Calculated results with some random noise added

[approximate HSE06] diamond-cubic Ge (Fd-3m, #227), C-Ga pair (C_Ge–Ga_Ge): E_bind for neutral pair from neutral constituents (energy released on pairing) = 0.69 eV
[approximate r2SCAN] wurtzite GaN (P63mc, #186), migration of the K interstitial, q=+1: 2D migration barrier in the (0 0 1) plane = 0.47 eV